Q: What does ML-r²SCAN+rVV10 on a learned potential's paths give for Ni migration by the interstitial mechanism in SrNi2P2 [I4/mmm] (path: the easiest)?
A: The migration barrier is 0.58 eV.

Task: estimate the ML-r²SCAN on a learned potential's paths result for Ba interstitial migration in Ba2ZrSnO6 [Fm-3m] (ion charge: 2, path: the easiest).
Answer: migration barrier 0.76 eV

Task: estimate the ML-r²SCAN on a learned potential's paths result for Cu vacancy (Va_Cu) diffusion in kusachiite (bismuth cuprate) (ion charge: 2, path: the easiest).
Answer: migration barrier 1.72 eV

Q: What does ML-r²SCAN on a learned potential's paths give for O vacancy (Va_O) diffusion in CaPtO3 [Pnma] (ion charge: -2, path: the easiest)?
A: The migration barrier is 1.51 eV.

Task: estimate the ML-r²SCAN on a learned potential's paths result for Al interstitial migration in InAl3P4 [P-43m] (ion charge: 3, path: the easiest).
Answer: migration barrier 1.66 eV

Q: What does ML-HSE06 on a learned potential's paths give for O vacancy (Va_O) diffusion in yttrium sesquioxide [Ia-3] (ion charge: -2, path: the easiest)?
A: The migration barrier is 0.97 eV.

Task: estimate the ML-r²SCAN on a learned potential's paths result for Au vacancy (Va_Au) diffusion in Au3W [Pm-3m] (path: the easiest).
Answer: migration barrier 0.60 eV

Task: estimate the ML-r²SCAN on a learned potential's paths result for Sb vacancy (Va_Sb) diffusion in Mg3Zn3Sb [P4/mmm] (path: the easiest).
Answer: migration barrier 0.78 eV

Task: estimate the ML-HSE06 on a learned potential's paths result for Cu migration by the vacancy mechanism in CuMg2AlS4 [Pmn21] (charge: 1, path: the easiest).
Answer: migration barrier 1.12 eV

Task: estimate the ML-r²SCAN on a learned potential's paths result for Ti vacancy (Va_Ti) diffusion in Ti8Ni2As [C2/m] (path: the easiest).
Answer: migration barrier 0.56 eV

Q: What does ML-HSE06 on a learned potential's paths give for Ca migration by the interstitial mechanism in Ca3SiO [Imma] (charge: 2, path: the easiest)?
A: The migration barrier is 0.22 eV.

Task: estimate the ML-r²SCAN on a learned potential's paths result for N vacancy (Va_N) diffusion in Ti9N10 [Fm-3m] (path: the easiest).
Answer: migration barrier 3.38 eV

Task: estimate the ML-HSE06 on a learned potential's paths result for Ra vacancy (Va_Ra) diffusion in Ra2In2O5 [Ima2] (ion charge: 2, path: the easiest).
Answer: migration barrier 1.61 eV

Task: estimate the ML-r²SCAN+U on a learned potential's paths result for Fe interstitial migration in Ca2FeO3Br [P4/nmm] (ion charge: 2, path: the easiest).
Answer: migration barrier 1.14 eV

Q: What does ML-r²SCAN+rVV10 on a learned potential's paths give for Br vacancy (Va_Br) diffusion in Rb2PtBr4 [P4/mmm] (ion charge: -1, path: the easiest)?
A: The migration barrier is 0.52 eV.

Q: What does ML-r²SCAN+rVV10 on a learned potential's paths give for Te interstitial migration in cadmium(II) telluride [F-43m] (path: the easiest)?
A: The migration barrier is 0.10 eV.

Task: estimate the ML-r²SCAN+U on a learned potential's paths result for Co vacancy (Va_Co) diffusion in cobalt orthogermanate [Pnma] (ion charge: 2, path: the easiest).
Answer: migration barrier 0.71 eV

Task: estimate the ML-HSE06 on a learned potential's paths result for W vacancy (Va_W) diffusion in disodium ditungstate [Cmce] (ion charge: 3, path: the easiest).
Answer: migration barrier 1.89 eV

Q: What does ML-r²SCAN+rVV10 on a learned potential's paths give for Al interstitial migration in Al7GaP8 [F-43m] (ion charge: 3, path: the easiest)?
A: The migration barrier is 1.44 eV.

Q: What does ML-r²SCAN+rVV10 on a learned potential's paths give for O vacancy (Va_O) diffusion in Bi8O9 [R-3m] (path: the easiest)?
A: The migration barrier is 0.88 eV.

Task: estimate the ML-r²SCAN on a learned potential's paths result for C interstitial migration in Cr2Ta2C3 [C2/m] (path: the easiest).
Answer: migration barrier 1.70 eV

Task: estimate the ML-HSE06 on a learned potential's paths result for O migration by the interstitial mechanism in PbMn4O8 [C2/m] (charge: -2, path: the easiest).
Answer: migration barrier 1.07 eV

Q: What does ML-HSE06 on a learned potential's paths give for O migration by the vacancy mechanism in Li2GeO3 [Cmc21] (charge: -2, path: the easiest)?
A: The migration barrier is 0.84 eV.